Estimates, from a fitted model

Thanks — so Cs0.92K0.08Tl0.9Cl3 (Fm-3m, no. 225) has an ML-estimated maximum zone-centre phonon frequency of 280 cm⁻¹, right?